Estimates for ideal, clean interfaces

{"formula": "RuO2(100) on Ta2B(211)", "xc": "ML-estimated r²SCAN+rVV10", "work of separation W_sep [J/m^2]": 4.77}
{"formula": "Ama2 Sr2SnS4(100) on Fm-3m ZrO2(110)", "xc": "ML-estimated r²SCAN+rVV10", "work of separation W_sep [J/m^2]": 0.83}
{"formula": "Ca(001) on GeO2(0001) (quartz structure)", "xc": "ML-estimated r²SCAN+rVV10", "remark": "this method failed a lab check: a work of adhesion's change between two substrates", "work of separation W_sep [J/m^2]": 2.41}
{"formula": "NiSi3P4(101) on AgCoO2(0001)", "xc": "ML-estimated r²SCAN+rVV10", "work of separation W_sep [J/m^2]": 2.29}
{"formula": "BaNb4O6(001) on LaB6(111)", "xc": "ML-estimated r²SCAN+rVV10", "work of separation W_sep [J/m^2]": 0.99}
{"formula": "Hf(10-11) on Cr3C2(001)", "xc": "ML-estimated r²SCAN+rVV10", "work of separation W_sep [J/m^2]": 4.65}
{"formula": "Fm-3m CoSi2(110) on P63/mmc Re(10-10)", "xc": "ML-estimated r²SCAN+rVV10", "work of separation W_sep [J/m^2]": 4.85}
{"formula": "Mg3NF3(100) on BiSe2(100)", "xc": "ML-estimated r²SCAN+rVV10", "work of separation W_sep [J/m^2]": 0.61}